Machine-learning estimates, not calculations

Formula  Method  Remark  W_sep [J/m^2]
Fm-3m Mg2Si(111) on P-3m1 BaMg2P2(0001)  ML-predicted r2SCAN+rVV10  -  1.68
rhombohedral TlErS2 (0001) covered by hexagonal Ru (0001)  ML-predicted r2SCAN+rVV10  this method failed a lab check: work of separation  0.95
Pd (111) coating on Bi2O3 (−101)  ML-predicted r2SCAN+rVV10  this method failed a lab check: a work of adhesion's change between two substrates  1.2
tetragonal MoO2 (001) covered by L12 CuAu3 (100)  ML-predicted r2SCAN+rVV10  -  1.58
Re (0001) coating on LiAlO2 (100)  ML-predicted r2SCAN+rVV10  this method failed a lab check: a work of adhesion's change between two substrates  0.68
cubic CsAu (110) covered by tetragonal Ta5Ge3 (110)  ML-predicted r2SCAN+rVV10  this method failed a lab check: work of separation  1.43
trigonal BiPO4 (10-10) covered by tetragonal LuVO4 (100)  ML-predicted r2SCAN+rVV10  -  1.44
Sc (0001) coating on Ta2O5 (110)  ML-predicted r2SCAN+rVV10  this method failed a lab check: a work of adhesion's change between two substrates  2.75
monoclinic Pt5Se4 (001) covered by cubic DyH2 (111)  ML-predicted r2SCAN+rVV10  -  1.99
rhombohedral KHoS2 (0001) covered by fcc Ag (110)  ML-predicted r2SCAN+rVV10  this method failed a lab check: work of separation  0.32
tetragonal Mo2B (211) covered by cubic La (100)  ML-predicted r2SCAN+rVV10  -  3.16
trigonal Co2AlSi2 (01-11) covered by L12 NbRh3 (110)  ML-predicted r2SCAN+rVV10  -  4.58
tetragonal Pd4Se (110) covered by cubic PdCu3 (100)  ML-predicted r2SCAN+rVV10  -  3.35
tetragonal ZrO2 (100) covered by bcc Ta (100)  ML-predicted r2SCAN+rVV10  this method failed a lab check: work of separation  2.38
CsCl-type SmRh (100) covered by orthorhombic PdSi (101)  ML-predicted r2SCAN+rVV10  -  3.59
cubic Cs2TeBr6 (100) covered by A15 Nb3Te (100)  ML-predicted r2SCAN+rVV10  this method failed a lab check: work of separation  0.55
Ti(0001) on TaSi2(10−11) (C40 structure)  ML-predicted r2SCAN+rVV10  this method has passed no lab check, and failed one on pairs that react  4.3
rock-salt KI (100) covered by tetragonal Cu2HgGeS4 (001)  ML-predicted r2SCAN+rVV10  -  0.3
hexagonal Ti (10-11) covered by hexagonal Sr (10-11)  ML-predicted r2SCAN+rVV10  -  1.65
cubic SrMg (110) covered by orthorhombic Pt2Ge3 (100)  ML-predicted r2SCAN+rVV10  -  2.52
Im-3m Ta(100) on P63/mmc Nb4AlC3(0001)  ML-predicted r2SCAN+rVV10  -  4.21
zircon-type GdVO4 (100) covered by monoclinic NdCuS2 (001)  ML-predicted r2SCAN+rVV10  -  0.87
cubic Ni3Ge (110) covered by L12 Ni3Si (110)  ML-predicted r2SCAN+rVV10  -  5.76
cubic ZnAl2O4 (100) covered by cubic Fe3O4 (100)  ML-predicted r2SCAN+rVV10  this method failed a lab check: work of separation  2.34